Surrogate-model predictions

## bixbyite In2O3, nitrogen–chlorine defect pair (N_O–Cl_O)
ML-hybrid DFT (HSE06) results
remark: shallow levels aren't counted
transition level (+5/+4) below Ec: 1.88 eV

## HfSiO4 in I41/amd, Ga on Hf's site next to S on O's site
surrogate hybrid DFT (HSE06) results
remark: shallow levels aren't counted
transition level (−1/−3) below Ec: 0.69 eV

## m-HfO2, oxygen–lutetium defect pair (O_i–Lu_Hf)
estimated hybrid DFT (HSE06) results
remark: shallow levels aren't counted
double donor level (+2/+1) below Ec: 5.43 eV

## 4H-SiC in P63mc, fluorine–magnesium defect pair (F_i–Mg_Si)
ML-estimated hybrid DFT (HSE06) results
remark: shallow levels aren't counted
transition level (−1/−3) below Ec: 0.86 eV

## sapphire (Al2O3), selenium–hafnium defect pair (Se_O–Hf_Al)
surrogate hybrid DFT (HSE06) results
remark: shallow levels aren't counted
acceptor level (0/−1) below Ec: 1.13 eV